# Approximate values from a learned model for known or invented materials

[ML-r²SCAN+rVV10] Cu (111) bonded to Sr-terminated SrSnO3 (010) (orthorhombic perovskite type) (remark: this method failed a lab check): equilibrium wetting angle θeq = 122 deg
[ML-r²SCAN+rVV10] Cd (0001) bonded to CaF2 (111) (fluorite type) (remark: this method failed a lab check): equilibrium wetting angle θeq = 108 deg
[ML-r²SCAN+rVV10] Ir (001) bonded to Ga2O3 (0001) (corundum structure) (remark: this method failed a lab check): equilibrium wetting angle θeq = 124 deg
[ML-r²SCAN+rVV10] Ag (111) bonded to B-terminated AlB2 (0001) (aluminium diboride type) (remark: this method failed a lab check): equilibrium wetting angle θeq = 35 deg
[ML-r²SCAN+rVV10] CuAu (101) bonded to Ti-terminated Ti3AlC2 (0001) (312 MAX type) (remark: this method failed a lab check): equilibrium wetting angle θeq = 0 deg
[ML-r²SCAN+rVV10] Na (110) bonded to Ti-terminated Ti2AlN (0001) (211 MAX type) (remark: this method failed a lab check): equilibrium wetting angle θeq = 0 deg
[ML-r²SCAN+rVV10] CuZn (110) bonded to LiYF4 (112) (scheelite type) (remark: this method failed a lab check): equilibrium wetting angle θeq = 140 deg
[ML-r²SCAN+rVV10] Sc(0001) on Bi2O3(010) (bismite structure) (remark: this method failed a lab check): equilibrium wetting angle θeq = 15 deg
[ML-r²SCAN+rVV10] Ag(111) on TiC(001) (rock salt structure) (remark: this method failed a lab check): equilibrium wetting angle θeq = 70 deg
[ML-r²SCAN+rVV10] Pb (001) bonded to VSi-terminated V3Si (001) (A15 type) (remark: this method failed a lab check): equilibrium wetting angle θeq = 0 deg
[ML-r²SCAN+rVV10] Cr (110) bonded to Ga-terminated Ti2GaC (0001) (211 MAX type) (remark: this method failed a lab check): equilibrium wetting angle θeq = 82 deg
[ML-r²SCAN+rVV10] Y(0001) on TaN(10−11) (ε-TaN structure) (remark: this method failed a lab check): equilibrium wetting angle θeq = 0 deg
[ML-r²SCAN+rVV10] Pd (111) bonded to CoSi2 (110) (fluorite type) (remark: this method failed a lab check): equilibrium wetting angle θeq = 0 deg
[ML-r²SCAN+rVV10] In (101) bonded to WSi2 (001) (molybdenum disilicide type) (remark: this method failed a lab check): equilibrium wetting angle θeq = 0 deg
[ML-r²SCAN+rVV10] Pb (001) bonded to Ta-terminated Ta2AlC (0001) (211 MAX type) (remark: this method failed a lab check): equilibrium wetting angle θeq = 0 deg
[ML-r²SCAN+rVV10] Ta(110) on Sr-ended SrHfO3(010) (orthorhombic perovskite structure) (remark: this method failed a lab check): equilibrium wetting angle θeq = 122 deg
[ML-r²SCAN+rVV10] RuAl (110) bonded to B-terminated TiB2 (0001) (aluminium diboride type) (remark: this method failed a lab check): equilibrium wetting angle θeq = 36 deg
[ML-r²SCAN+rVV10] NiAl(110) on LiF(110) (rock salt structure) (remark: this method failed a lab check): equilibrium wetting angle θeq = 135 deg
[ML-r²SCAN+rVV10] Re (0001) bonded to B-terminated Mo2B (001) (CuAl2 type) (remark: this method failed a lab check): equilibrium wetting angle θeq = 51 deg
[ML-r²SCAN+rVV10] Pd (111) bonded to HfGeO4 (001) (scheelite type) (remark: this method failed a lab check): equilibrium wetting angle θeq = 114 deg
[ML-r²SCAN+rVV10] Al3Sc (111) bonded to MgB2 (10−11) (aluminium diboride type) (remark: this method failed a lab check): equilibrium wetting angle θeq = 56 deg
[ML-r²SCAN+rVV10] RuAl (110) bonded to LiF (110) (rock salt type) (remark: this method failed a lab check): equilibrium wetting angle θeq = 141 deg
[ML-r²SCAN+rVV10] Ag(001) on YSi(111) (CrB structure) (remark: this method failed a lab check): equilibrium wetting angle θeq = 64 deg
[ML-r²SCAN+rVV10] CoAl (110) bonded to Nb2O5 (100) (B-type pentoxide type) (remark: this method failed a lab check): equilibrium wetting angle θeq = 120 deg
[ML-r²SCAN+rVV10] Ti(0001) on YF3(010) (β-YF3 structure) (remark: this method failed a lab check): equilibrium wetting angle θeq = 126 deg
[ML-r²SCAN+rVV10] Pb (001) bonded to Si3N4 (10−10) (α-silicon nitride structure) (remark: this method failed a lab check): equilibrium wetting angle θeq = 6 deg
[ML-r²SCAN+rVV10] CoAl(110) on Y2Si2O7(110) (thortveitite structure) (remark: this method failed a lab check): equilibrium wetting angle θeq = 128 deg
[ML-r²SCAN+rVV10] Ni (001) bonded to RuO2 (110) (rutile type) (remark: this method failed a lab check): equilibrium wetting angle θeq = 91 deg
[ML-r²SCAN+rVV10] In (101) bonded to TiAl-terminated Ti3AlC (001) (antiperovskite type) (remark: this method failed a lab check): equilibrium wetting angle θeq = 0 deg
[ML-r²SCAN+rVV10] Pb(111) on Si3N4(10−10) (β-silicon nitride structure) (remark: this method failed a lab check): equilibrium wetting angle θeq = 1 deg
[ML-r²SCAN+rVV10] K(110) on Pd-ended PdCoO2(0001) (delafossite structure) (remark: this method failed a lab check): equilibrium wetting angle θeq = 0 deg
[ML-r²SCAN+rVV10] TiN(001) on Bi2O3(010) (bismite structure) (remark: this method failed a lab check): equilibrium wetting angle θeq = 117 deg